Machine-learning estimates for real and hypothetical materials (not first-principles results):

RbVO₂(SO₄)·H₂O (P2₁/c, monoclinic) by ML-HSE06 => predicted band gap 3.95 eV